Estimated by a model fitted to DFT

Ac (100)/LuS (100) interface | surrogate r2SCAN+rVV10 | work of separation 1.1 J m⁻²
Sc₂Si₂O₇ (010)/NaCl (110) interface | surrogate r2SCAN+rVV10 | work of separation 0.74 J m⁻²
β-Co (100)/Te₂SO₇ (010) interface | surrogate r2SCAN+rVV10 (remark: this method failed a lab check: work of separation) | work of separation 0.43 J m⁻²
HoTl (111)/ScPt (110) interface | surrogate r2SCAN+rVV10 | work of separation 2.24 J m⁻²
CdCN₂ (011̄2)/TiO₂ (101) [P4₂/mnm] interface | surrogate r2SCAN+rVV10 | work of separation 0.7 J m⁻²
tetragonal GeO₂ (100)/GaS (0001) interface | surrogate r2SCAN+rVV10 | work of separation 0.21 J m⁻²
Sr₂NBr (101̄4)/La₂GeI₂ (0001) interface | surrogate r2SCAN+rVV10 | work of separation 0.36 J m⁻²
Fm-3m Co(100) on Im-3m Li(110) | surrogate r2SCAN+rVV10 | work of separation 2.14 J m⁻²